PaCaCl<sub>6</sub> in C2/c; ML-r2SCAN+rVV10 shifted to the HSE06 gap; direct absorption coefficient at 589 nm: 0 per μm
SnGa<sub>2</sub>Br<sub>6</sub> in R3; ML-r2SCAN+rVV10 shifted to the HSE06 gap; direct absorption coefficient at 589 nm: 0 per μm
SnNaK<sub>3</sub>GeSe<sub>6</sub> in P4mm; ML-r2SCAN shifted to the HSE06 gap; direct absorption coefficient at 589 nm: 0 per μm
VCsF<sub>3</sub> in P6<sub>3</sub>mc; ML-r2SCAN+U shifted to the HSE06 gap; direct absorption coefficient at 589 nm: 0 per μm
RhNa<sub>8</sub>O<sub>6</sub> in R-3; ML-r2SCAN shifted to the HSE06 gap; direct absorption coefficient at 589 nm: 6 per μm
Ir<sub>2</sub>VNaO<sub>6</sub> in P4<sub>2</sub>mc; ML-r2SCAN+U shifted to the HSE06 gap; direct absorption coefficient at 589 nm: 5 per μm
VCs<sub>6</sub>RbO<sub>6</sub> in R-3m; ML-r2SCAN shifted to the HSE06 gap; direct absorption coefficient at 589 nm: 0 per μm
C<sub>36</sub>H<sub>36</sub>N<sub>2</sub>O<sub>3</sub>Cu in C2; ML-r2SCAN+rVV10 shifted to the HSE06 gap; direct absorption coefficient at 589 nm: 0 per μm
CoLaN<sub>3</sub> in C2/m; ML-r2SCAN shifted to the HSE06 gap; direct absorption coefficient at 589 nm: 15 per μm
lanthanum metaborate in P2<sub>1</sub>/c; ML-r2SCAN shifted to the HSE06 gap; direct absorption coefficient at 589 nm: 0 per μm
FeCsIO<sub>6</sub> in P312; ML-r2SCAN shifted to the HSE06 gap; direct absorption coefficient at 589 nm: 6 per μm
Ga<sub>2</sub>P<sub>3</sub>O<sub>10</sub> in I-4; ML-r2SCAN+U shifted to the HSE06 gap; direct absorption coefficient at 589 nm: 0 per μm
FrS<sub>3</sub> in P-1; ML-r2SCAN+rVV10 shifted to the HSE06 gap; direct absorption coefficient at 589 nm: 0 per μm
Ti<sub>16</sub>O<sub>31</sub> in Cm; ML-r2SCAN+U shifted to the HSE06 gap; direct absorption coefficient at 589 nm: 5 per μm
FeP<sub>2</sub>W<sub>2</sub>Se<sub>2</sub>S<sub>9</sub> in P1; ML-r2SCAN+rVV10 shifted to the HSE06 gap; direct absorption coefficient at 589 nm: 1 per μm
mercurous azide in Pcca; ML-r2SCAN shifted to the HSE06 gap; direct absorption coefficient at 589 nm: 0 per μm
AuHfBa<sub>2</sub>Cl<sub>6</sub>O<sub>20</sub> in P-1; ML-r2SCAN shifted to the HSE06 gap; direct absorption coefficient at 589 nm: 0 per μm
SiGe<sub>3</sub>H<sub>24</sub>C<sub>8</sub>N<sub>2</sub>Cl<sub>2</sub> in P2<sub>1</sub>/c; ML-r2SCAN+rVV10 shifted to the HSE06 gap; direct absorption coefficient at 589 nm: 0 per μm
Ag<sub>3</sub>Pr<sub>2</sub>Na<sub>6</sub>P<sub>5</sub>S<sub>14</sub> in I-4; ML-r2SCAN shifted to the HSE06 gap; direct absorption coefficient at 589 nm: 0 per μm
KAsClF<sub>3</sub> in P-1; ML-r2SCAN shifted to the HSE06 gap; direct absorption coefficient at 589 nm: 0 per μm
Au<sub>3</sub>K<sub>2</sub>CsP<sub>2</sub> in R-3m; ML-r2SCAN+rVV10 shifted to the HSE06 gap; direct absorption coefficient at 589 nm: 9 per μm
Y<sub>2</sub>H<sub>6</sub>KO<sub>10</sub>P<sub>2</sub>Pb<sub>2</sub> in P-1; ML-r2SCAN+U+rVV10 shifted to the HSE06 gap; direct absorption coefficient at 589 nm: 0 per μm
Cd<sub>3</sub>PAt<sub>3</sub> in Pm; ML-r2SCAN+rVV10 shifted to the HSE06 gap; direct absorption coefficient at 589 nm: 4 per μm
Rb<sub>2</sub>PbPo<sub>2</sub>O<sub>6</sub> in R-3m; ML-r2SCAN shifted to the HSE06 gap; direct absorption coefficient at 589 nm: 0 per μm
Mg<sub>4</sub>CaS<sub>5</sub> in Immm; ML-r2SCAN+rVV10 shifted to the HSE06 gap; direct absorption coefficient at 589 nm: 0 per μm
Ba2HgF6 in P-3m1; ML-r2SCAN shifted to the HSE06 gap; direct absorption coefficient at 589 nm: 0 per μm
AlMn<sub>3</sub>CsO<sub>8</sub> in Cm; ML-r2SCAN+U shifted to the HSE06 gap; direct absorption coefficient at 589 nm: 0 per μm
BaNaI<sub>3</sub> in P2<sub>1</sub>/c; ML-r2SCAN+rVV10 shifted to the HSE06 gap; direct absorption coefficient at 589 nm: 0 per μm
InMgLiF<sub>6</sub> in P4<sub>2</sub>nm; ML-r2SCAN shifted to the HSE06 gap; direct absorption coefficient at 589 nm: 0 per μm
C<sub>12</sub>H<sub>20</sub>Cl<sub>2</sub>P<sub>2</sub> in C2/c; ML-r2SCAN+rVV10 shifted to the HSE06 gap; direct absorption coefficient at 589 nm: 0 per μm
Ba<sub>4</sub>LiSb<sub>3</sub>O<sub>12</sub> in Pmma; ML-r2SCAN shifted to the HSE06 gap; direct absorption coefficient at 589 nm: 0 per μm
C<sub>9</sub>H<sub>9</sub>GaNO<sub>7</sub> in Cc; ML-r2SCAN+rVV10 shifted to the HSE06 gap; direct absorption coefficient at 589 nm: 0 per μm